Estimates for ideal, clean interfaces

At the ML-predicted r2SCAN+rVV10 level, P6422 TaSi2(0001) on Pm-3m PrMg(111) shows a work of separation of 2.65 J/m².
At the ML-predicted r2SCAN+rVV10 level, Sr(0001) on TiRu(100) shows a work of separation of 2.22 J/m².
According to ML-predicted r2SCAN+rVV10, ScAl3(111) on SiS2(100) (remark: this method failed a lab check: work of separation) has a work of separation of 0.34 J/m².
At the ML-predicted r2SCAN+rVV10 level, the NiSi2(111) (fluorite structure)–TiN(001) interface (remark: this method has passed no lab check, and failed one on pairs that react) shows a work of separation of 1.7 J/m².
According to ML-predicted r2SCAN+rVV10, Fm-3m Al(111) on I4/mmm NbGa3(112) has a work of separation of 2.4 J/m².
According to ML-predicted r2SCAN+rVV10, P63/mmc Ti(0001) on P4/mmm SrNb4O6(001) has a work of separation of 2.6 J/m².
According to ML-predicted r2SCAN+rVV10, Li(110) on Ta2O5(110) (B-type pentoxide structure) (remark: this method failed a lab check: a work of adhesion's change between two substrates) has a work of separation of 2.15 J/m².
According to ML-predicted r2SCAN+rVV10, P-31c Ti3O(10-10) on R-3c RhF3(01-12) (remark: this method failed a lab check: work of separation) has a work of separation of 6.01 J/m².
According to ML-predicted r2SCAN+rVV10, SiO2(100) [P41212] on BaTe(100) has a work of separation of 1.73 J/m².
At the ML-predicted r2SCAN+rVV10 level, Pm-3n V3Sb(110) on R-3m KErTe2(10-14) (remark: this method failed a lab check: work of separation) shows a work of separation of 1.82 J/m².
At the ML-predicted r2SCAN+rVV10 level, Ba2MgWO6(110) on Si3Ge(112) [diamond structure (110)] shows a work of separation of 1.66 J/m².
According to ML-predicted r2SCAN+rVV10, TiRu(111) on CaZnF4(001) (remark: this method failed a lab check: work of separation) has a work of separation of 1.53 J/m².
At the ML-predicted r2SCAN+rVV10 level, SrGeO3(10-1) on BiPO4(10-10) shows a work of separation of 1.16 J/m².
At the ML-predicted r2SCAN+rVV10 level, P63/mmc Ru(10-10) on Pna21 ZnCl2(100) (remark: this method failed a lab check: work of separation) shows a work of separation of 1.3 J/m².
At the ML-predicted r2SCAN+rVV10 level, Au(100) on BaCu2O2(001) (remark: this method failed a lab check: work of separation) shows a work of separation of 1.41 J/m².
At the ML-predicted r2SCAN+rVV10 level, R-3m Pt3Te4(0001) on Fm-3m MgO(100) (remark: this method failed a lab check: work of separation) shows a work of separation of 0.4 J/m².